Surrogate-model predictions for possibly hypothetical materials (not calculations).

[ML-r2SCAN+rVV10] single-layer α-In₂Se₃ (octahedral In down) on a Pd(111) electrode: unrelaxed work of separation = 1.6 J/m²
[ML-r2SCAN+rVV10] single-layer ZrNCl on an Ag(100) electrode: unrelaxed work of separation = 0.4 J/m²
[ML-r2SCAN+rVV10] bismuth aluminum telluride BiAl₃Te₆ (space group #163), (101̄2) slab: surface energy = 0.3 J/m²
[ML-r2SCAN+rVV10] amorphous 37Y₂O₃·63ZrO₂ (remark: a learned potential made the glass): Young's modulus = 126 GPa
[ML-HSE06] Y8OsSe3S4 (space group P1): estimated band gap = 0.0 eV
[ML-r2SCAN] lutetium copper oxide LuCuO₂ (space group #194), (0001) slab, from the bulk band edges: ionization potential = 4.5 eV
[ML-HSEsol] Ba3Sc2P4 (space group Pnma): estimated band gap = 1.9 eV
[an ML model of a dielectric-dependent hybrid + spin-orbit coupling] KTaO₃/NaSbO₃ heterojunction on a (001) SrTiO₃ substrate (remark: this method failed a lab check): electron barrier from the first layer into the second = -1.0 eV
[ML-r2SCAN] Ti9V2AsBr2N4F6 (space group P3m1): estimated band gap = 0.0 eV
[ML-r2SCAN with HSE06 band edges] Sc12TiO20 (space group I23), N on O's site, in the growth that favours it most (remark: further charges may be stable): formation energy with Fermi level in mid gap = 1.8 eV
[ML-r2SCAN+rVV10 with HSE06 band edges] WSi₂(001) contact to Bi₂O₃(101̄) (remark: this method failed a lab check): electron barrier = 1.0 eV
[ML-r2SCAN+rVV10] hexagonal Si₃N₄(0001)/Ni₃S₂(101̄1) interface (remark: this method failed a lab check): work of separation = 1.8 J/m²
[ML-r2SCAN] Dy6Th2Al2Ga7Ru6 (space group Cmc21) (remark: 4f levels left out): estimated band gap = 0.0 eV
[ML-r2SCAN+rVV10] BL NbTe₂Cl₂ (remark: this method failed a lab check): work of separation = 0.25 J/m²
[ML-r2SCAN with HSE06 band edges] bismuth gallium iridium oxide Bi₈Ga₁₅IrO₃₆ (space group #3), gallium-on-bismuth antisite defect (Ga_Bi) (remark: further charges may be stable): transition level above valence band (+1/0) = 0.8 eV
[ML-r2SCAN] Ba-Ir-Cu compound Ba₅Ir₄Cu (space group #123): plasma frequency = 3.4 eV
[ML-DD-RSH-CAM] Ca₆Bi₂AsP (space group #14), calcium-site lithium (Li_Ca) (remark: further charges may be stable): transition level above valence band (0/-1) = 0.2 eV
[an ML model of the study of a defect (r2SCAN+rVV10, against HSE06's band edges, with one trapped carrier's self-interaction removed)] ordered CdTe₀.₂₅S₀.₇₅ (space group #25), tellurium-site germanium (Ge_Te) (remark: further charges may be stable): defect's formation energy in mid-gap, under the growth that favours it = 1.9 eV
[ML-r2SCAN] lanthanum titanium niobium sulfide LaTiNb₂S₆ (space group #182), (0001) slab: work function = 2.0 eV
[ML-r2SCAN] Gd2Al5Co9Cu18Pd2 (space group P-3m1): formation energy = -0.2 eV per atom
[ML-r2SCAN] rubidium lanthanum oxide Rb₅LaO₄ (space group #59) (remark: without LO-TO splitting): highest zone-center phonon frequency = 462 cm⁻¹
[ML-r2SCAN] Be₆ZnCd₂Se₃S₆ (space group #8): electronic permittivity by r2SCAN = 5.4
[ML-HSE06 + spin-orbit coupling] InP₀.₄₃₇₅Sb₀.₅₆₂₅/In₀.₃₁₂₅Ga₀.₆₈₇₅P heterojunction on a (001) In₀.₄₃₇₅Ga₀.₅₆₂₅As substrate (remark: this method failed a lab check): electron barrier from the first layer into the second = 0.2 eV
[an ML model of the study of adsorption in HSE06+D4 (starting from r2SCAN's structures)] Cu-Ni-Sn compound Cu₂NiSn (space group #31), (010) slab: adsorption energy of H by HSE06+D4 = -0.6 eV
[ML-r2SCAN+rVV10 with HSE06 band edges] CaWO₄(001) on top of PbSe(111): valence offset (film less substrate) = -4.6 eV
[ML-r2SCAN+rVV10] actinium arsenide AcAs₃ (space group #87): plasma frequency = 1.4 eV
[ML-r2SCAN+rVV10 with HSE06 band edges] HgCdTe₂(100) [zincblende (110)] on top of MoSe₂(0001), coincidence cell 2: valence offset (film less substrate) = 0.2 eV
[ML-r2SCAN] Ca₂SnSiO₄I₂ (space group #2): formation energy = -2.5 eV per atom
[ML-r2SCAN+rVV10 with HSE06 band edges] hexagonal CuAlO₂(101̄0) on top of CsPbCl₃(110): valence offset (film less substrate) = -0.3 eV
[ML-HSE06] thiospinel nickel cobalt sulfide: estimated band gap = 0.0 eV
[ML-r2SCAN+rVV10] NiSi(111) with a Sr(001) overlayer (remark: this method failed a lab check): work of separation = 2.1 J/m²
[ML-r2SCAN] MgNiIrAl (space group F-43m): shear modulus = 70 GPa